{"formula": "K₂TiGeO₅", "sg": "P4/nmm", "xc": "ML-r2SCAN shifted to the HSE06 gap", "direct absorption onset at α = 10 μm⁻¹ [eV]": 5.9}
{"formula": "Rb₂NaAlAs₂", "sg": "Ibam", "xc": "ML-r2SCAN+rVV10", "magnetization M [μB/atom]": 0.00}
{"formula": "ThPdSn", "sg": "F4̄3m", "xc": "ML-r2SCAN+rVV10", "maximum phonon gap [cm⁻¹]": 1}
{"formula": "Sr₂Zn₄InAl₃", "sg": "P4̄m2", "xc": "ML-r2SCAN meta-GGA", "interband imaginary permittivity ε″ at 0.75 eV": 21}
{"formula": "Hf₂PtGaO₆", "sg": "R3", "xc": "ML-r2SCAN meta-GGA", "inverse volume compressibility [GPa]": 178}
{"formula": "cadmium gallium selenide", "sg": "I4̄", "xc": "ML-r2SCAN+rVV10 and r2SCAN", "electron polaron binding energy E_p [meV]": 12}
{"formula": "SrTa₄S₈", "sg": "P1̄", "xc": "ML-r2SCAN+rVV10", "D(E_F) [per eV per atom]": 0.36}
{"formula": "Pd₂RhTi₃", "sg": "P4/mmm", "xc": "ML-r2SCAN meta-GGA", "lowest volume plasmon energy E_p [eV]": 11}